Estimates for ideal, clean interfaces

Q: What does estimated r2SCAN+rVV10 give for a CdTe(111)A (F-43m)/Al2O3(0001) (R-3c) stack?
A: The work of separation (WoS) is 0.68 J/m².

Task: estimate the estimated r2SCAN+rVV10 result for Ni(111) on KMgF3(110) (cubic perovskite structure) (remark: this method failed a lab check: a work of adhesion's change between two substrates).
Answer: interfacial cleavage energy 0.57 J/m²

Task: estimate the estimated r2SCAN+rVV10 result for a Ba4As2O(001) (I4/mmm)/KBr(100) (Fm-3m) stack.
Answer: work of separation (WoS) 0.31 J/m²

Task: estimate the estimated r2SCAN+rVV10 result for a Pt2Te3(0001) (R-3m)/Au(100) (Fm-3m) stack.
Answer: work of separation (WoS) 1.16 J/m²

Task: estimate the estimated r2SCAN+rVV10 result for a BaI2(100) (Pnma)/TmOI(001) (P4/nmm) stack.
Answer: work of separation (WoS) 0.19 J/m²

Q: What does estimated r2SCAN+rVV10 give for Ca(001) on ZrN(110) (rock salt structure) (remark: this method has passed no lab check, and failed one on pairs that react)?
A: The interfacial cleavage energy is 2.36 J/m².

Q: What does estimated r2SCAN+rVV10 give for a SrSn2As2(0001) (R-3m)/As2Te3(001) (C2/m) stack (remark: this method failed a lab check: work of separation)?
A: The work of separation (WoS) is 0.4 J/m².

Q: What does estimated r2SCAN+rVV10 give for a TbHg(100) (Pm-3m)/AgBr(100) (Fm-3m) stack (remark: this method failed a lab check: work of separation)?
A: The work of separation (WoS) is 2.17 J/m².

Task: estimate the estimated r2SCAN+rVV10 result for a Ta3Al2C(110) (P4132)/SiO2(100) (I-42d) stack (remark: this method failed a lab check: work of separation).
Answer: work of separation (WoS) 2.74 J/m²

Task: estimate the estimated r2SCAN+rVV10 result for an ErMg(111) (Pm-3m)/LuRh2(111) (Fd-3m) stack.
Answer: work of separation (WoS) 4.24 J/m²

Task: estimate the estimated r2SCAN+rVV10 result for a Ce(111)/AlPO4(10−12) (berlinite type) stack (remark: this method failed a lab check: a work of adhesion's change between two substrates).
Answer: interfacial cleavage energy 1.68 J/m²

Task: estimate the estimated r2SCAN+rVV10 result for a Ti6Ge5(010) (Ibam)/Ba4As2O(001) (I4/mmm) stack (remark: this method failed a lab check: work of separation).
Answer: work of separation (WoS) 1.05 J/m²

Task: estimate the estimated r2SCAN+rVV10 result for a Hf2S(0001) (P63/mmc)/ScAl3N4(010) (Cm) [wurtzite (11-20)] stack (remark: this method failed a lab check: work of separation).
Answer: work of separation (WoS) 2.78 J/m²

Q: What does estimated r2SCAN+rVV10 give for a ZrTe(10-10) (P-6m2)/BN(0001) (P63/mmc) stack (remark: this method failed a lab check: work of separation)?
A: The work of separation (WoS) is 0.34 J/m².

Q: What does estimated r2SCAN+rVV10 give for a Ru(0001) (P63/mmc)/LaNi2(111) (Fd-3m) stack?
A: The work of separation (WoS) is 3.37 J/m².

Q: What does estimated r2SCAN+rVV10 give for a CoAl(110)/ZnTiO3(0001) (ilmenite type) stack (remark: this method failed a lab check: a work of adhesion's change between two substrates)?
A: The interfacial cleavage energy is 1.07 J/m².